Crystal, Space group, System, Method, Remark, Result
Li2CdSnSe2S2, "C2, #5", germanium at the sulfur position, "an ML model of the study of a defect (r2SCAN+rVV10, against HSE06's band edges)", further charges may be stable, ΔHf of the defect at EF = E_VBM + Eg/2 in its most favorable growth limit 2.7 eV
trigonal MgAl2C2(10-11)/cubic SiC2N4(110), -, -, ML-r2SCAN+rVV10 with HSE06 band edges, -, Ev(film) - Ev(substrate) 2.5 eV